These calculated values have been blurred a little, so none is exact.

For reference, the approximate DFT-r2SCAN segregation energy (from the interior of In0.25Ga0.75N) for the Be-for-Ga or Be-for-In substitution at the heterointerface of In0.25Ga0.75N on (0001)-oriented GaN (2.85×10¹⁴ per cm²) is 0.13 eV.
The approximate DFT-r2SCAN value of the segregation energy (from the interior of AlAs) for the Sn-for-Al or Sn-for-Ga substitution at the heterointerface of AlAs on (001)-oriented GaAs (0.78×10¹⁴ per cm²) is -0.05 eV.
Property: segregation energy (from the interior of Al0.25Ga0.75As); system: O in place of As at the interface of Al0.25Ga0.75As on GaAs(001) (1.56×10¹⁴ per cm²); approximate DFT-r2SCAN value: about -0.02 eV.
This section concerns substitutional Zn on Ge or Si sites at the Ge/Si0.25Ge0.75(001) interface (1.59×10¹⁴ per cm²) (remark: the alloy is an ordered stand-in), whose segregation energy (from the interior of Si0.25Ge0.75) in approximate DFT-r2SCAN is about -0.2 eV.
